1. hexagonal ordered W0.5Mo0.5C (P-6m2, No. 187), (0001) surface plane: ML-r2SCAN surface energy per unit area 3.75 J m⁻²